Learned estimates of DFT results for known or invented materials:

| crystal | symmetry | method | mean electron effective mass [electron masses] |
|---|---|---|---|
| tetragonal BaO₇Sn₂Zn₂ | I4/mmm | ML-r2SCAN | 0.248 |
| orthorhombic ordered Cd₀.₇₅Zn₀.₂₅O | Pmn2₁ | ML-r2SCAN | 0.110 |
| monoclinic F₁₁Ni₆O | Cm | ML-r2SCAN+U+rVV10 | 16.2 |
| ZnMn2O3 | Imm2 | ML-r2SCAN+U | 0.28 |
| monoclinic AcIO₄Sb₂ | C2/c | ML-r2SCAN | 0.51 |
| BaZnB2O5 | Amm2 | ML-r2SCAN | 0.53 |
| monoclinic C₄H₄CdN₆S₄ | C2/c | ML-r2SCAN+rVV10 | 4.4 |
| triclinic Cl₆GeH₁₅O₅Sn₁₈ | P1 | ML-r2SCAN+rVV10 | 1.19 |
| Sr2ZnWO6 | P21/c | ML-r2SCAN | 2.29 |
| orthorhombic GdLu₂O₆Sc | Pnma | ML-r2SCAN+U | 8.4 |
| rhombohedral KNdS₂ | R-3m | ML-r2SCAN | 0.57 |
| Li2GeTe3 | Cmc21 | ML-r2SCAN+rVV10 | 0.67 |
| triclinic AgK₂Np₃S₈ | P1 | ML-r2SCAN+rVV10 | 7.9 |
| hexagonal AgCa₄CuSb₂Te₂ | P6₃/mmc | ML-r2SCAN+rVV10 | 0.42 |
| trigonal O₆RaSTi | P312 | ML-r2SCAN+U | 1.23 |
| monoclinic Co₆H₃O₂₀V₆ | P2/m | ML-r2SCAN+U | 13.2 |
| CaAu2(SeO4)4 | C2 | ML-r2SCAN | 6.7 |
| triclinic H₄C₃N₄O₃ | P-1 | ML-HSE06 with spin-orbit coupling where it matters, over all directions | 5.0 |
| rhombohedral F₆RbScTl₂ | R-3 | ML-r2SCAN+rVV10 | 0.74 |
| Sr17Ta10Te42 | P1 | ML-r2SCAN+rVV10 | 2.22 |
| monoclinic AlSbTe₂Zn₂ | Cc | ML-r2SCAN+rVV10 | 0.176 |
| cubic Cl₆Cs₂HgMn | Fm-3m | ML-r2SCAN+U+rVV10 | 0.30 |
| Cs8GeSe6 | Pmn21 | ML-r2SCAN | 0.75 |
| InBrCl2 | Cccm | ML-r2SCAN+rVV10 | 0.48 |